Rough figures, taken from calculations and perturbed at random

approximate HSE06 gives a complex of Ca on the Y site and a H atom at an interstitial site in bixbyite Y2O3 a transition level above valence band (0/-2) of 4.11 eV.
approximate r2SCAN gives diffusing B interstitials in the -1 charge state in ZnTe (zinc-blende) an energy barrier for diffusion (excluding formation) (in all three dimensions) of 0.5 eV.
approximate HSE06 gives C on the O site next to an extra, interstitial F atom in α-quartz SiO2 (space group P3221) (remark: C_O–F_i(-3) can rearrange into a lower defect; C_O–F_i(-3) may not be converged; C_O–F_i can rearrange into a lower defect) a E(-1/-3) − E_VBM of 5.74 eV.
approximate HSE06 predicts that a nearest-neighbor pair of a Ti atom occupying a Hf site and Sn at a Hf site in monoclinic HfO2 has a +1/0 charge-state transition energy above the VBM of 0.51 eV.
approximate HSE06 gives substitutional Cu on the Ga sublattice paired with a Li_i interstitial in zinc-blende GaAs a Fermi-level-dependent binding energy at the conduction band's bottom of 0.69 eV.
approximate HSE06 predicts that the N_C-P_Si complex in 4H-SiC has a defect-pair binding energy for N_C(+1) + P_Si(+1) → N_C–P_Si(+2) of -1.57 eV.
approximate HSE06 gives the Si_Hf-Ta_Hf complex in HfZrO4 (space group Pc) (an ordered alloy) a charge-neutral pair binding energy of 0.18 eV.
approximate HSE06 gives Si substituting for Ge and a single B atom replacing Ge on neighbouring sites in diamond-cubic Ge (space group Fd-3m) a binding energy (positive if they attract) (B_Ge(-1) + Si_Ge(0) → B_Ge–Si_Ge(-1)) of 0.5 eV.
approximate r2SCAN predicts that Au atom at an interstitial site in the -1 charge state in rock-salt MgO has a hopping barrier for long-range diffusion (in all three dimensions) of 0.97 eV.
approximate HSE06 predicts that Sn substituting for Ga paired with substitutional Zn on the Ga sublattice in β-Ga2O3 (space group C2/m) has a binding energy of the pair in charge state +1 of -0.05 eV.
approximate r2SCAN gives Sn on interstitial sites with charge +2 in GeO2 (space group P3121) (α-quartz) a migration enthalpy (along [0 0 1]) of 0.14 eV.
approximate HSE06 predicts that the first-neighbour pair formed by Ga occupying one Al site and the N_O substitutional defect in corundum (Al2O3) has an energy released by the reaction Ga_Al(0) + N_O(+1) → Ga_Al–N_O(+1) of -0.03 eV.
approximate HSE06 gives B on C's site next to O on C's site in cubic diamond (C) a transition level for 0/-1 relative to the VBM of 3.33 eV.
approximate HSE06 predicts that the nearest-neighbour configuration of Al occupying one Si site and the La_Zr substitutional defect in zircon-type ZrSiO4 (remark: Al_Si–La_Zr(+2) can rearrange into a lower defect; the host may rearrange around Al_Si–La_Zr(+2)) has a binding energy (positive if they attract) (Al_Si(+1) + La_Zr(+1) → Al_Si–La_Zr(+2)) of 0.83 eV.
approximate r2SCAN gives Sn(i) in the +2 charge state in zinc-blende GaP a migration barrier (in all three dimensions) of 1.31 eV.
approximate HSE06 gives Ti substituting for Si directly beside the Ge-on-Si substitution in β-Si3N4 a binding energy (positive if they attract) (Fermi level at mid-gap) of 0.06 eV.